# Estimates from a network trained on simulations for possibly hypothetical materials (not first-principles results)

When CsLiMg2O3 [No. 40] is calculated with ML-DFT (r2SCAN), the electronic permittivity is 3.09.

When SrCa7Ti16Cd8O48 [No. 123] is calculated with ML-r2SCANh, the electronic permittivity is 5.19.

When dysprosium oxymolybdate [No. 136] is calculated with ML-DFT (r2SCAN), the electronic permittivity by r2SCAN is 5.00.

We ran ML-r2SCANh on Zr3TiMn4O12 [No. 2] and found that its electronic permittivity is 4.95.

When La12Bi3AsO28 [C2/m] is calculated with ML-DFT (r2SCAN), the electronic permittivity is 4.59.

When K7As21PbS36 [No. 146] is calculated with ML-DFT (r2SCAN), the electronic permittivity is 6.26.

We ran ML-hybrid DFT (HSE06) on Sr3CoRhO6 [No. 2] and found that its electronic permittivity is 4.82.

When LiMnF3 [Pnma] is calculated with ML-r2SCAN+U and HSE06, the electronic permittivity is 2.21.

When Ho2CF2 [No. 164] is calculated with ML-DFT (r2SCAN), the electronic permittivity is 6.22.

We ran ML-DFT (r2SCAN) on Ba4GeSi3O8(OH)8 [P2] and found that its electronic permittivity by r2SCAN is 2.76.

When Sr6CdSn(GaO3)6 [No. 148] is calculated with ML-DFT (r2SCAN), the electronic permittivity is 3.37.

We ran ML-DFT (r2SCAN) on Cd2As2Te [No. 17] and found that its electronic permittivity is 11.3.

When Mn2Os2O7 [No. 98] is calculated with ML-r2SCAN+U and HSE06, the electronic permittivity is 8.9.

When MgGeS3 [No. 14] is calculated with ML-hybrid DFT (HSE06), the electronic permittivity is 4.62.

When BaCdMgSbAs [No. 36] is calculated with ML-r2SCAN and r2SCAN+rVV10, the electronic permittivity is 10.1.

We ran ML-DFT (r2SCAN) on RbSn2I3Br2 [No. 63] and found that its electronic permittivity by r2SCAN is 5.73.

We ran ML-PBEsol+U on Ba3Sr2TiCo2Br12F6 [Amm2] and found that its electronic permittivity is 3.50.

We ran ML-r2SCAN and r2SCAN+rVV10 on CsIr5S8 [No. 12] and found that its electronic permittivity is 12.3.

When Nd2TeSe2 [No. 164] is calculated with ML-r2SCAN and r2SCAN+rVV10, the electronic permittivity is 7.61.

We ran ML-DFT (r2SCAN) on NaLi2PaS4 [No. 10] and found that its electronic permittivity by r2SCAN is 5.45.

We ran ML-hybrid DFT (HSE06) on strontium selenate [No. 180] and found that its electronic permittivity is 2.49.

We ran ML-DFT (r2SCAN) on K3BSe3 [No. 176] and found that its electronic permittivity is 3.42.

We ran ML-r2SCAN+rVV10 and HSE06 on C8H8Br2CoRh2S2 [No. 15] and found that its electronic permittivity is 4.32.

We ran ML-hybrid DFT (HSE06) on YCoCF2 [No. 156] and found that its electronic permittivity is 6.32.